Surrogate-model predictions

Q: What does estimated HSE give for Sb on Ga's site next to Ti on Ga's site in zinc-blende GaAs in F-43m (remark: shallow levels aren't counted)?
A: The (+3/+2) charge transition level above the VBM is 0.12 eV.

Q: What does ML-estimated r²SCAN give for Cr migration by the vacancy mechanism in ZrN in Fm-3m (rock-salt, on Zr's site, paired with a vacancy of Zr)?
A: The migration barrier is 3.69 eV.

Task: estimate the surrogate HSE result for the W<sub>Be</sub>–Hf<sub>Be</sub> pair in wurtzite beryllium oxide in #186.
Answer: complex binding energy (energy released on pairing) for neutral defects 2.08 eV

Q: What does ML-HSE give for Sr on Zr's site next to interstitial Cl in monoclinic ZrO2 in P21/c?
A: The complex binding energy (energy released on pairing) for Sr<sub>Zr</sub><sup>-2</sup> + Cl<sub>i</sub><sup>0</sup> → (Sr<sub>Zr</sub>–Cl<sub>i</sub>)<sup>-2</sup> is 0.67 eV.

Task: estimate the ML-HSE result for vanadium at an interstitial site adjacent to Li at an interstitial site in c-silicon.
Answer: complex binding energy (energy released on pairing) for Li<sub>i</sub><sup>+1</sup> + vanadium<sub>i</sub><sup>0</sup> + e⁻ → (Li<sub>i</sub>–vanadium<sub>i</sub>)<sup>0</sup> 0.65 eV

Q: What does surrogate HSE give for F on N's site next to interstitial Fe in wurtzite GaN in P63mc (remark: shallow levels aren't counted)?
A: The (+2/+1) charge transition level above the VBM is 2.38 eV.

Q: What does ML-r²SCAN give for interstitial Hf (Hf<sub>i</sub>) diffusion in tin dioxide in #136 (rutile, q = +3)?
A: The migration barrier is 1.31 eV.

Task: estimate the ML-predicted HSE result for the v<sub>Hf</sub>–Y<sub>Hf</sub> pair in monoclinic hafnium oxide in #14.
Answer: complex binding energy (energy released on pairing) for Fermi level at the conduction band minimum -0.62 eV

Task: estimate the estimated HSE result for the Nb<sub>Si</sub>–N<sub>O</sub> pair in α-quartz silica.
Answer: complex binding energy (energy released on pairing) for N<sub>O</sub><sup>0</sup> + Nb<sub>Si</sub><sup>+1</sup> → (N<sub>O</sub>–Nb<sub>Si</sub>)<sup>+1</sup> 0.27 eV

Q: What does surrogate HSE give for the O<sub>i</sub>–Te<sub>Ge</sub> pair in germanium-I?
A: The complex binding energy (energy released on pairing) for Fermi level in the middle of the gap is 0.11 eV.

Q: What does ML-estimated r²SCAN give for Be migration by the vacancy mechanism in TiO2 in I41/amd (anatase, on Ti's site, paired with a vacancy of Ti, charge -6)?
A: The migration barrier is 1.72 eV.

Q: What does estimated HSE give for Pt on Si's site next to Si on C's site in 4H-SiC in P63mc (remark: shallow levels aren't counted)?
A: The (+2/+1) charge transition level above the VBM is 0.67 eV.

Q: What does surrogate HSE give for the Na<sub>Al</sub>–Ge<sub>Al</sub> pair in wurtzite aluminum nitride in #186?
A: The complex binding energy (energy released on pairing) for Ge<sub>Al</sub><sup>+1</sup> + Na<sub>Al</sub><sup>+1</sup> → (Ge<sub>Al</sub>–Na<sub>Al</sub>)<sup>+2</sup> is -0.11 eV.

Q: What does surrogate r²SCAN give for interstitial Ge (Ge<sub>i</sub>) diffusion in disilicon dinitride oxide in #36 (orthorhombic, q = -2)?
A: The migration barrier is 1.03 eV.

Task: estimate the surrogate HSE result for the Ga<sub>In</sub>–Be<sub>In</sub> pair in bixbyite indium oxide (remark: shallow levels aren't counted).
Answer: (0/-1) charge transition level above the VBM 1.27 eV

Q: What does estimated r²SCAN give for vacancy-mediated Cr diffusion on the N sublattice in titanium nitride in #225 (rock-salt)?
A: The migration barrier is 3.69 eV.

Task: estimate the ML-HSE result for the Li<sub>i</sub>–C<sub>O</sub> pair in hexagonal lanthanum oxide in #164.
Answer: complex binding energy (energy released on pairing) for C<sub>O</sub><sup>0</sup> + Li<sub>i</sub><sup>+1</sup> → (C<sub>O</sub>–Li<sub>i</sub>)<sup>+1</sup> 0.33 eV

Q: What does ML-predicted r²SCAN give for vacancy-mediated Si diffusion on the Cd sublattice in cadmium telluride in #216 (zinc-blende, q = 0)?
A: The migration barrier is 1.98 eV.

Task: estimate the surrogate HSE result for Nb on Al's site next to interstitial Na in theta-Al2O3 in C2/m.
Answer: complex binding energy (energy released on pairing) for neutral defects 1.37 eV

Q: What does ML-HSE give for the Si<sub>O</sub>–Ag<sub>Zn</sub> pair in IGZO in #10 (compositionally ordered alloy)?
A: The complex binding energy (energy released on pairing) for Ag<sub>Zn</sub><sup>-1</sup> + Si<sub>O</sub><sup>0</sup> → (Ag<sub>Zn</sub>–Si<sub>O</sub>)<sup>-1</sup> is 0.49 eV.

Task: estimate the surrogate HSE result for In on Sc's site next to Y on Sc's site in cubic Sc2O3 in Ia-3 (remark: shallow levels aren't counted).
Answer: (+1/0) charge transition level above the VBM 0.31 eV

Q: What does ML-HSE give for the F<sub>i</sub>–v<sub>In</sub> pair in CuAu-type In<sub>0.5</sub>Ga<sub>0.5</sub>As (compositionally ordered alloy) (remark: shallow levels aren't counted)?
A: The (-1/-2) charge transition level below the CBM is 0.07 eV.

Task: estimate the surrogate HSE result for Ca on Ge's site next to Zr on Ge's site in rutile GeO2 in P42/mnm.
Answer: complex binding energy (energy released on pairing) for Ca<sub>Ge</sub><sup>0</sup> + Zr<sub>Ge</sub><sup>0</sup> → (Ca<sub>Ge</sub>–Zr<sub>Ge</sub>)<sup>0</sup> 0.33 eV

Task: estimate the ML-predicted HSE result for Ru migration by the interstitial mechanism in GaSb in F-43m (zinc-blende, charge 0).
Answer: migration barrier 0.74 eV